Compound  Functional  Result
monoclinic Bi₂O₃ (010) grown on palmierite-type Ba₃P₂O₈ (0001)  ML-r2SCAN+rVV10 with HSE06 band edges  valence band offset of Bi₂O₃ with respect to Ba₃P₂O₈ 0.5 eV
tetragonal CuBSe₂ (101) grown on tetragonal CdSnP₂ (110)  ML-r2SCAN+rVV10 with HSE06 band edges  valence band offset of CuBSe₂ with respect to CdSnP₂ 0.3 eV
cubic BaF₂ (110) grown on cubic TiCoSb (110)  ML-r2SCAN+rVV10 with HSE06 band edges  valence band offset of BaF₂ with respect to TiCoSb -6.0 eV
orthorhombic GeAsSe (001) grown on orthorhombic LaGaO₃ (110)  ML-r2SCAN+rVV10 with HSE06 band edges  valence band offset of GeAsSe with respect to LaGaO₃ 1.1 eV
orthorhombic KAuO₂ (010) grown on InSe (0001) (P6̄m2)  ML-r2SCAN+rVV10 with HSE06 band edges  valence band offset of KAuO₂ with respect to InSe 0.5 eV
rhombohedral MgCO₃ (101̄4) grown on orthorhombic Ca₂SiO₄ (100)  ML-r2SCAN+rVV10 with HSE06 band edges  valence band offset of MgCO₃ with respect to Ca₂SiO₄ -1.3 eV
I-43m Li3NbO4(100) on R-3m NiBr2(0001)  ML-r2SCAN+rVV10 with HSE06 band edges  valence band offset of Li₃NbO₄ with respect to NiBr₂ 0.0 eV
antifluorite Na₂O (110) grown on trigonal SiO₂ (101̄1), coincidence cell 3  ML-r2SCAN+rVV10 with HSE06 band edges  valence band offset of Na₂O with respect to SiO₂ 3.2 eV
tetragonal Rb₂CaH₄ (001) grown on trigonal SiO₂ (101̄1), coincidence cell 2  ML-r2SCAN+rVV10 with HSE06 band edges  valence band offset of Rb₂CaH₄ with respect to SiO₂ 3.1 eV
cubic BaS (100) grown on cubic ZnGa₂O₄ (100)  ML-r2SCAN+rVV10 with HSE06 band edges  valence band offset of BaS with respect to ZnGa₂O₄ 2.1 eV
orthorhombic Li₂PdO₂ (001) grown on cubic BaSnO₃ (110)  ML-r2SCAN+rVV10 with HSE06 band edges  valence band offset of Li₂PdO₂ with respect to BaSnO₃ 1.7 eV
trigonal MgO₂H₂ (0001) grown on orthorhombic TlF (001)  ML-r2SCAN+rVV10 with HSE06 band edges  valence band offset of MgO₂H₂ with respect to TlF -0.3 eV
sulvanite-type Cu₃VSe₄ (110) grown on tetragonal PbTiO₃ (210)  ML-r2SCAN+rVV10 with HSE06 band edges  valence band offset of Cu₃VSe₄ with respect to PbTiO₃ 1.1 eV
rhombohedral ZnPdF₆ (112̄0) grown on cubic CaO (100)  ML-r2SCAN+rVV10 with HSE06 band edges  valence band offset of ZnPdF₆ with respect to CaO -2.5 eV
scheelite-type HfGeO₄ (001) grown on tetragonal WO₃ (001)  ML-r2SCAN+rVV10 with HSE06 band edges  valence band offset of HfGeO₄ with respect to WO₃ 0.1 eV
monoclinic Ga₂O₃ (100) grown on tetragonal AlGaAs₂ (100) [zincblende (110)]  ML-r2SCAN+rVV10 with HSE06 band edges  valence band offset of Ga₂O₃ with respect to AlGaAs₂ -3.2 eV